Approximate values from a learned model for materials that may not exist.

Task: estimate the ML-r2SCAN+rVV10 result for the interface between Cu(111) and LiYF4(112) (scheelite type) (remark: this method failed a lab check).
Answer: ideal work of separation 0.44 J/m^2

Task: estimate the ML-r2SCAN result for SrCa2Ti2H14 in P-1, No. 2 (remark: without LO-TO splitting).
Answer: ω_max(Γ) 1636 1/cm

Q: What does ML-r2SCAN+rVV10 with HSE06 band edges give for Cu(111) on CaF2(110) (fluorite structure)?
A: The electron barrier height is 4.63 eV.

Task: estimate the ML-HSE06 result for Sr24FeMn7O48 in P-1, No. 2.
Answer: predicted electronic band gap 0.09 eV